Estimates for ideal, clean interfaces

crystal & theory & remark & work of separation [J/m^2] \\
\hline
tetragonal NbAs(101) grown on tetragonal NbP(101) & ML-predicted r²SCAN+rVV10 & - & 3.93 \\
fcc Ag(100) grown on orthorhombic Cr3C2(101) & ML-predicted r²SCAN+rVV10 & - & 2.39 \\
tetragonal WB(112) grown on cubic ZrRh3(100) & ML-predicted r²SCAN+rVV10 & - & 4.73 \\
monoclinic As2Se3(010) grown on cubic GeTe(100) & ML-predicted r²SCAN+rVV10 & - & 0.32 \\
Cmmm Nb5B6(010) on P-3m1 Ta2C(0001) & ML-predicted r²SCAN+rVV10 & - & 4.99 \\
fcc Al(110) grown on kagome CoSn(10-10) & ML-predicted r²SCAN+rVV10 & - & 2.61 \\
orthorhombic Hf3AlN(010) grown on orthorhombic Ca2SnO4(010) & ML-predicted r²SCAN+rVV10 & this method failed a lab check: work of separation & 4.42 \\
hexagonal Ti3Se4(10-10) grown on γ′-Cu3Al(100) & ML-predicted r²SCAN+rVV10 & - & 1.41 \\